Estimated by a model fitted to DFT

Compound, Symmetry, System, Theory, Remark, Result
theta-Al2O3, -, interstitial N atom neighboring an interstitial Be atom, ML-HSE06 hybrid DFT, shallow levels aren't counted, transition level above valence band (+3/+2) 0.91 eV
diamond cubic Si, "Fd-3m, no. 227", interstitial Ni atom neighboring an interstitial Mn atom, surrogate HSE06 hybrid DFT, shallow levels aren't counted, transition level above valence band (+1/0) 0.94 eV
wurtzite ZnO, P63mc, N on O's site next to interstitial N, surrogate HSE06 hybrid DFT, shallow levels aren't counted, transition level above valence band (+3/+2) 0.24 eV
ferroelectric orthorhombic HfO2, -, substitutional La on the Hf site neighboring substitutional I on the O site, ML-estimated HSE06 hybrid DFT, shallow levels aren't counted, transition level above valence band (0/-2) 5.16 eV
beta-Ga2O3, C2/m, Ag on Ga's site next to Fe on Ga's site, surrogate HSE06 hybrid DFT, shallow levels aren't counted, transition level above valence band (+2/+1) 0.29 eV
wurtzite AlN, P63mc, Mn on Al's site next to O on N's site, ML-predicted HSE06 hybrid DFT, shallow levels aren't counted, transition level above valence band (0/-1) 5.43 eV
4H-SiC, "P6_3mc, no. 186", substitutional Sc on the Si site neighboring substitutional Cl on the C site, ML-predicted HSE06 hybrid DFT, shallow levels aren't counted, transition level above valence band (0/-1) 2.84 eV
α-quartz SiO2, -, substitutional Te on the O site neighboring substitutional Mg on the Si site, estimated HSE06 hybrid DFT, shallow levels aren't counted, transition level above valence band (+1/0) 2.74 eV